Surrogate-model predictions

[ML-predicted r²SCAN+rVV10] W2B(101) (I4/mcm) covered by Pd5B2(100) (C2/c): interface separation energy = 4.15 J/m^2